Approximate values: calculated results with some random noise added.

Modelling an O–Zr defect pair (O_i–Zr_La) in A-La2O3 with approximate DFT-HSE06, one finds that the metastable transition level above valence band (-1/-2) is 5.10 eV.
When a H–Si defect pair (H_i–Si_Ga) in CuAu-type In0.5Ga0.5As (modeled as an ordered alloy) (remark: Si_Ga–H_i(+2) can rearrange into a lower defect) is treated with approximate DFT-r2SCAN, the metastable transition level above valence band (+2/+1) is 0.84 eV.
Approximate DFT-r2SCAN predicts the metastable transition level above valence band (+1/0) for an O–Ge defect pair (ON–GeSi) in beta-Si3N4 to be about 2.36 eV.
Q: What is the approximate DFT-HSE06 metastable transition level above valence band (0/-1) for interstitial H in ZrSiO4 (I41/amd)? A: about 3.41 eV.
Approximate DFT-HSE06 puts the metastable transition level above valence band (0/-1) for F on O's site next to Mg on Ti's site in anatase TiO2 (I41/amd) at about 0.19 eV.
At the approximate DFT-r2SCAN level, the metastable transition level above valence band (+2/+1) for a Se–O defect pair (SeAs–OAs) in zinc-blende GaAs is about 0.2 eV.
The approximate DFT-HSE06 result for the metastable transition level above valence band (+1/0) of Sn on In's site next to a vacancy of As in CuAu-I ordered InGaAs2 (P-4m2, an ordered alloy) is 0.54 eV.
For the metastable transition level above valence band (+5/+4) of N on O's site next to Ti on Hf's site in HfZrO4 (Pc, an ordered alloy) (remark: the host may rearrange around N_O–Ti_Hf(+5)), approximate DFT-r2SCAN yields 0.9 eV.
According to approximate DFT-r2SCAN, the metastable transition level above valence band (-2/-3) for Sn on Hf's site next to Y on Hf's site in monoclinic HfO2 (P21/c) equals 3.53 eV.
We consider a Si–C defect pair (SiHf–CO) in ordered Hf0.5Zr0.5O2 (#7, modeled as an ordered alloy), for which the approximate DFT-HSE06 metastable transition level above valence band (-1/-2) is about 3.2 eV.
For a Sn–Nb defect pair (SnHf–NbHf) in monoclinic HfO2, approximate DFT-HSE06 gives the metastable transition level above valence band (-1/-2) as about 4.45 eV.
Using approximate DFT-r2SCAN, we find that the metastable transition level above valence band (+3/+2) for a N–In defect pair (NO–InGa) in monoclinic Ga2O3 is about -0.25 eV.
The approximate DFT-r2SCAN number for the metastable transition level above valence band (-2/-3) of a vacancy–N defect pair (VSc–NO) in cubic Sc2O3 (#206) is 2.36 eV.
With approximate DFT-HSE06, the metastable transition level above valence band (0/-1) for a Zr–As defect pair (ZrSi–AsSi) in low quartz (SiO2) (remark: the host may rearrange around As_Si–Zr_Si(-1)) is about 4.2 eV.
